About these data: all values are estimated by a machine-learned model of the named method and are neither calculated nor measured. Some random noise has been added.

We consider silicon on the zirconium site next to tin on the zirconium site (SiZr–SnZr) in monoclinic ZrO$_2$, for which the ML-HSE association energy for neutral pair from neutral constituents (energy released on pairing) is about 0.30 eV.
The predicted E_bind for neutral pair from neutral constituents (energy cost of separating the pair) for a boron-on-gallium substitution adjacent to a sulfur-on-nitrogen substitution in GaN (gallium(III) nitride), using ML-HSE, is about 1.79 eV.
Turning to Br on Se's site next to Sb on Se's site in 2H-WSe2 (P63/mmc), the ML-HSE complex binding energy (neutral pair from neutral constituents, positive means attraction) amounts to 1.1 eV.
Using ML-HSE, we find that the Eb (neutral pair from neutral constituents, positive means attraction) for H on Si's site next to Sn on Si's site in zinc-blende SiGe (F-43m, an ordered alloy) is 0.56 eV.
System: bixbyite-type In₂O₃(110) coated with CuPd(110), with 11.0 C atoms per square nanometre at the boundary (remark: this method failed a lab check: a work of adhesion's change between two substrates); functional: ML-r²SCAN+rVV10; relaxed work of separation (cost per unit area of detaching the film, with the impurity on the more favourable face): about 1.3 J m⁻².
Result for Fe on Ge's site next to interstitial Cr in zinc-blende SiGe (F-43m, an ordered alloy), ML-HSE level, E_b (positive = bound) for neutral pair from neutral constituents: about 1.9 eV.
ML-HSE | Zr in an interstitial position neighboring a La-for-Si substitution (Zr<sub>i</sub>–La<sub>Si</sub>) in beta-silicon nitride | binding energy (positive if they attract) (between neutral defects) | 6.8 eV
